SnK12S4O16 (P-1), T/K = 300
functional: ML-r²SCAN+rVV10
phonon thermal conductivity of the isotopically pure crystal: 0.6 W/m-K

Nb3Y2La4Li3Se18 (Immm), T/K = 300
functional: ML-r2SCAN
phonon thermal conductivity of the isotopically pure crystal: 1.1 W/m-K

CuMg2AlAs4 (I-4), at 300 K
functional: ML-r2SCAN
phonon thermal conductivity of the isotopically pure crystal: 8 W/m-K

TaBa4SbO8 (Cmmm), T/K = 300
functional: ML-r2SCAN
phonon thermal conductivity of the isotopically pure crystal: 2.3 W/m-K

BaUO4 (Pbcm), at 300 K
functional: ML-r2SCAN
phonon thermal conductivity of the isotopically pure crystal: 2.6 W/m-K

CrSi3Ge2Ru4 (P212121), temperature: 300
functional: ML-r2SCAN
average lattice thermal conductivity κL at 300 K without isotope scattering (Boltzmann transport equation, r2SCAN): 4 W/m-K

Fe3Ge3I14F7 (P21/c), T/K = 300
functional: ML-r2SCAN
phonon thermal conductivity of the isotopically pure crystal: 0.4 W/m-K

Pt3(PO4)2·8H2O (C2/m), T/K = 300
functional: ML-r²SCAN+U+rVV10
phonon thermal conductivity of the isotopically pure crystal: 4 W/m-K